Formula & Space group & System & Theory & Result \\
\hline
CrTaB$_2$(001) surface & No. 38 & - & ML-RPBE & RPBE adsorption energy of OH -1.12 eV \\
Fe$_2$Ir(103) surface & No. 139 & - & ML-r²SCAN & r2SCAN-calculated adsorption energy E$_{ads}$ for H$_2$O -0.59 eV \\
Rh$_{11}$IrMoNi$_{15}$(110) surface & No. 8 & - & ML-r²SCAN & F adsorption energy (r2SCAN) -0.77 eV \\
Sn$_3$Ni$_{18}$Ga$_{17}$Ta(10$\bar{1}$4) surface & No. 166 & - & ML-RPBE & ΔE_H (RPBE) -0.36 eV \\
Zn$_9$Rh$_2$Ru(103) surface & No. 139 & - & an ML model of the study of adsorption in HSE06+D4 (starting from r²SCAN's structures) & H adsorption energy (HSE06+D4) -0.71 eV \\
Pt$_{11}$Ge$_6$(210) surface & No. 115 & - & ML-RPBE & ΔE_O (RPBE) 1.04 eV \\
NiMn$_{11}$Y(010) surface & No. 12 & - & an ML model of the study of adsorption in HSE06+D4 (starting from r²SCAN+rVV10's structures) & S adsorption energy (HSE06+D4) -3.09 eV \\
GaPd$_2$BaSb(103) surface & No. 129 & - & ML-RPBE & RPBE adsorption energy of CO -0.74 eV \\
Co$_4$LuB(10$\bar{1}$1) surface & No. 191 & - & ML-RPBE & ΔE_H (RPBE) -0.69 eV \\
SrW$_2$LaO$_4$Br$_2$(010) surface & No. 21 & - & ML-RPBE & ΔE_O (RPBE) 1.05 eV \\
HfSc$_8$Cu$_3$B$_6$Rh$_{15}$(100) surface & No. 127 & - & ML-r²SCAN & r2SCAN-calculated adsorption energy E$_{ads}$ for H$_2$O -1.04 eV \\
GaAu$_2$Y$_2$(001) surface & No. 71 & - & ML-RPBE & ΔE_H (RPBE) -0.30 eV \\
ScPt$_5$As(112) surface & No. 123 & - & an ML model of the study of adsorption in HSE06 (starting from r²SCAN+rVV10's structures) & energy of adsorption of CO from the Heyd–Scuseria–Ernzerhof (HSE06) functional -1.86 eV \\
calcium hexaboride(221) surface & No. 221 & - & ML-RPBE & RPBE adsorption energy of OOH 1.92 eV \\
PdAg3 & Pm-3m & (111) surface & ML-r²SCAN & F adsorption energy (r2SCAN) 0.16 eV \\
AlZn$_2$Ti$_3$(103) surface & No. 123 & - & an ML model of the study of adsorption in HSE06 (starting from r²SCAN's structures) & hydrogen adsorption energy calculated with the HSE06 hybrid functional -1.15 eV \\
Cu3Ta & Pmmn & (100) surface & an ML model of the study of adsorption in HSE06+D4 (starting from r²SCAN's structures) & H adsorption energy (HSE06+D4) -0.92 eV \\
Sr2MgRh & R3m & (01-12) surface & ML-r²SCAN & H adsorption energy (r2SCAN) -0.70 eV \\
PdMg$_4$CaBa$_2$(110) surface & No. 230 & - & an ML model of the study of adsorption in HSE06+D4 (starting from r²SCAN's structures) & O adsorption energy (HSE06+D4) -2.60 eV \\
Cd$_{12}$Hg$_2$Au$_6$Ni$_5$Rh$_2$(102) surface & No. 129 & - & ML-RPBE & ΔE_O (RPBE) 0.74 eV \\
BeSnAs2 & I-42d & (110) surface & an ML model of the study of adsorption in HSE06 (starting from r²SCAN's structures) & oxygen adsorption energy calculated with the HSE06 hybrid functional 0.12 eV \\
AgPt$_9$Fe$_2$(001) surface & No. 123 & - & ML-r²SCAN & r2SCAN-calculated adsorption energy E$_{ads}$ for OOH 3.60 eV \\
V$_3$YO$_9$(31$\bar{1}$) surface & No. 15 & - & an ML model of the study of adsorption in HSE06+D4 (starting from r²SCAN's structures) & energy of adsorption of OH from the D4-corrected HSE06 hybrid functional 1.83 eV \\
Hf$_3$Si$_2$Pd$_2$(001) surface & No. 139 & - & an ML model of the study of adsorption in HSE06+D4 (starting from r²SCAN's structures) & energy of adsorption of OH from the D4-corrected HSE06 hybrid functional -0.58 eV \\
ScNb3C4 & Cmmm & (111) surface & ML-BEEF-vdW, on RPBE's structures & E$_{ads}$(O) from BEEF-vdW -0.09 eV \\
TiPtBi & R-3m & (10-14) surface & ML-r²SCAN & H adsorption energy (r2SCAN) -0.28 eV \\
Bi3O2Se3 & I4/mmm & (111) surface & ML-RPBE & RPBE adsorption energy of OOH 3.67 eV \\
ZnCdTe$_2$(100) surface & No. 33 & - & an ML model of the study of adsorption in HSE06+D4 (starting from r²SCAN+rVV10's structures) & O adsorption energy (HSE06+D4) 2.06 eV \\
NaBa3Si23 & Pm-3n & (210) surface & ML-RPBE & ΔE_H (RPBE) -0.52 eV \\
RuAu3Sn4 & P63mc & (0001) surface & ML-RPBE & RPBE adsorption energy of CO -0.53 eV \\
La2CuNiPd3 & Imm2 & (010) surface & ML-RPBE & ΔE_N (RPBE) -0.04 eV \\
TiPt2Cu & I4/mmm & (103) surface & ML-r²SCAN & H adsorption energy (r2SCAN) -0.57 eV \\